Neural-network predictions for possibly hypothetical materials

## GaH₂SeBr₃ (space group P2₁)
ML-r2SCAN+rVV10 results
mass density: 3.7 g/cc

## Sr₉Sn₃BAsSe₇S₈ (space group P-1)
ML-r2SCAN+rVV10 results
mass density: 4.3 g/cc